According to ML-r2SCAN+rVV10 shifted to the HSE06 gap, Ag₃TeO₃Br [P4/m] has a refractive index at 589 nm (along c) of 2.47. At the ML-r2SCAN+U level, Hf₃V₃Cd₂Pt₃O₂₀ [Cm] shows a magnetisation of 0.043 T.